A fitted model's guesses for known or invented materials (not first-principles results)

We ran ML-r²SCAN and r²SCAN+rVV10 on sodium arsenide [P6/mmm, hexagonal] and found that its static relative permittivity is 13.6.
When the MnSi/AlN (101̄0) metal-semiconductor junction is calculated with ML-r2SCAN meta-GGA, the interfacial energy σ is 3.16 J m⁻².
When a Sn (110) (I4₁/amd)/Bi₂O₃ (010) (P2₁/c) stack is calculated with ML-r²SCAN+rVV10 with HSE06 band edges (remark: this method failed a lab check), the barrier height ΦBn is 0.90 eV.
We ran ML-r²SCAN+U and HSE06 on CoGeF₆ [R3̄, rhombohedral] and found that its static relative permittivity is 5.03.
We ran ML-r2SCAN meta-GGA on a dilute Pd dopant in body-centered cubic tantalum and found that its heat of solution ΔH_sol from the pure element is -0.74 eV.
When Rh migration by the vacancy mechanism in Rh3In [I4/mmm] (path: the easiest) is calculated with ML-r²SCAN on a learned potential's paths, the migration barrier is 1.66 eV.
When melt-quenched amorphous Zn₀.₄₂W₀.₂₈Ge₀.₂₆In₀.₀₄Ox is calculated with ML-r²SCAN+rVV10 (remark: a learned potential made the glass), the mass per unit volume is 5.56 g/cm3.
When XeF₂N₂O₄ [P1̄, triclinic] is calculated with ML-r²SCAN+rVV10, the bulk modulus is 13.8 GPa.
When samarium zirconate [P1̄, triclinic] is calculated with ML-r2SCAN meta-GGA, the bulk modulus is 146 GPa.
We ran ML-r2SCAN meta-GGA on the HfRu/AlP (001) metal-semiconductor junction and found that its interfacial energy σ is 1.20 J m⁻².
When Tc₅AlZr₇La₄N [P4mm, tetragonal] is calculated with ML-r2SCAN meta-GGA, the bulk modulus is 94 GPa.
When melt-quenched amorphous In₀.₅₁Al₀.₂₄Zn₀.₂Y₀.₀₅Ox is calculated with ML-r²SCAN+rVV10 (remark: a learned potential made the glass), the E is 110 GPa.
We ran ML-r2SCAN meta-GGA on Fe3Co3Pd2 [Amm2] and found that its shear modulus is 69 GPa.
When a neutral Ge vacancy in GeTiTe3 [P21/c] (Ge-rich) is calculated with ML-r²SCAN+rVV10, the ΔEf is 0.58 eV.
When a Ca (111) coating on ZrSi (111) (FeB structure) is calculated with ML-r²SCAN+rVV10 (remark: this method failed a lab check), the work of separation W_sep is 1.83 J m⁻².
When Mg₂(CH₂O₂N)(BO₃) [Ama2, orthorhombic] is calculated with ML-HSE06 hybrid DFT, the estimated Eg is 6.28 eV.
When Ge8Te4Se3S [C2] is calculated with ML-r²SCAN+rVV10, the r2SCAN-BTE orientationally averaged lattice thermal conductivity at room temperature in the isotopically pure limit is 1.93 W/m-K.
When Al and Si on each other's sites in Si3Ni2Al18 [Fd-3m] (charge: 0) is calculated with ML-r2SCAN meta-GGA, the formation energy of a close antisite pair is 0.71 eV.
When the Na₀.₅Ag₀.₅NbO₃/Ba₀.₅Sr₀.₅TiO₃ heterojunction grown on SrTiO₃(001) is calculated with an ML model of a dielectric-dependent hybrid + SOC (remark: this method failed a lab check), the conduction band step from Na₀.₅Ag₀.₅NbO₃ to Ba₀.₅Sr₀.₅TiO₃ is 0.38 eV.
When Ba₃Ga₂O₆ (barium gallium oxide) [R3̄c, rhombohedral] is calculated with ML-r2SCAN meta-GGA, the average electron effective mass is 0.41 m_e.
When Na₃TeF [Pm3̄m, cubic] is calculated with ML-r²SCAN+rVV10, the estimated Eg is 3.10 eV.
We ran ML-r²SCAN+rVV10 on C₁₂H₉N₂O₅PV [P2₁/m, monoclinic] and found that its ΔEf is -0.51 eV atom⁻¹.
We ran ML-r²SCAN and r²SCAN+rVV10 on HfCeGe₂O₈ [I4₁/acd, tetragonal] and found that its static relative permittivity is 17.7.
When Cs₂Mg₃TlF₉ (cesium magnesium thallium fluoride) [P3, trigonal] is calculated with ML-r²SCAN+rVV10, the bulk modulus is 63 GPa.